Estimates, from a fitted model

compound | ML-estimated band gap energy [eV]
orthorhombic RbGdZnS3 (space group Cmcm): 3.63
In1.9Cr0.1Se3: 1.57
trigonal LiErMo2O8 (space group P-3m1): 3.75
monoclinic AgGaOS (space group Cc): 2.48
N1.8Br0.2O5: 3.01
SrMn2CuO6: 1.29
BaTa2P2O11: 4.03
Cd0.3Ga0.7Sb0.8Te0.2: 0.72
Rh0.2Sc1.8S3: 1.59
Ca3Ge0.75Sn0.25Te4 (space group P4/mmm): 1.46
Ca2Cu(OH)6: 3.30
CsErZnS3: 3.33
KTaSe2: 1.07
HRuS: 1.49
tetragonal TmBi1.2Al0.8IO4 (space group P4/mmm): 2.39
LiAg2Bi5Se4S5: 0.62
Hf0.97Zr0.03Se2: 1.19
Cs2LiLuCl6: 7.79
Ca0.95Mn0.05TiO3: 2.88
CuCl0.96O0.04: 3.17
Ba2In0.8Al0.2BiS5: 2.23
InIO: 2.59
K2CI6: 2.46
RbBaAsS4: 2.93
Sc0.9NaTe2Ga0.1: 1.22
cubic Sr3N2 (space group Ia-3): 1.02
Ba0.22La1.78CuO4: 2.11
Mn0.24Zn0.76SiN2: 3.96
Ag1.95Li0.05CaV4O12: 1.94
YAg3Se1.5S1.5: 1.37
YAlSe3: 2.49
SiAg2Se3: 1.86